Properties predicted by machine learning for possibly hypothetical materials.

[ML-r²SCAN+rVV10] In(101) on top of TiO2-terminated BaTiO3(001) (cubic perovskite type) (remark: this method failed a lab check): W_adh (upper limit 2 × metal surface energy) = 0.81 J m-2
[ML-r2SCAN meta-GGA] Ca3V6In7Mo5Rh in Cmmm: cohesive energy (E_coh) = 4.06 eV atom⁻¹